1. ZnCdSe (18.75% Zn)–GaSb heterointerface on a (001) AlP substrate: ML-HSE06 + spin-orbit coupling (remark: this method failed a lab check) valence band offset of Zn0.1875Cd0.8125Se with respect to GaSb -1.74 eV
2. SiGe (18.75% Ge)–SiGe (50% Ge) heterointerface on a (001) Si0.375Ge0.625 substrate: ML-HSE06 + spin-orbit coupling (remark: this method failed a lab check) valence band offset of Si0.8125Ge0.1875 with respect to Si0.5Ge0.5 -0.15 eV
3. Ge–Al0.75Ga0.25As0.5P0.5 heterointerface on a (110) GaAs substrate: ML-HSE06 + spin-orbit coupling (remark: this method failed a lab check) valence band offset of Ge with respect to Al0.75Ga0.25As0.5P0.5 1.26 eV
4. In0.375Ga0.625As0.3125P0.6875–GaSb heterointerface on a (110) InP substrate: ML-HSE06 + spin-orbit coupling (remark: this method failed a lab check) valence band offset of In0.375Ga0.625As0.3125P0.6875 with respect to GaSb -1.00 eV
5. GaAsSb (50% Sb)–CdS heterointerface on a (001) Zn0.625Cd0.375Se substrate: ML-HSE06 + spin-orbit coupling (remark: this method failed a lab check) valence band offset of GaAs0.5Sb0.5 with respect to CdS 1.81 eV
6. InAsP (37.5% P)–In0.5625Al0.4375As0.125Sb0.875 heterointerface on a (110) InAs substrate: ML-HSE06 + spin-orbit coupling (remark: this method failed a lab check) valence band offset of InAs0.625P0.375 with respect to In0.5625Al0.4375As0.125Sb0.875 -0.69 eV
7. In0.5625Al0.4375As0.375Sb0.625–GaSb heterointerface on a (001) In0.5625Al0.4375As substrate: ML-HSE06 + spin-orbit coupling (remark: this method failed a lab check) valence band offset of In0.5625Al0.4375As0.375Sb0.625 with respect to GaSb -0.33 eV
8. In0.375Ga0.625As0.875Sb0.125–InAlAs (56.25% In) heterointerface on a (001) In0.5625Al0.4375As substrate: ML-HSE06 + spin-orbit coupling (remark: this method failed a lab check) valence band offset of In0.375Ga0.625As0.875Sb0.125 with respect to In0.5625Al0.4375As 0.40 eV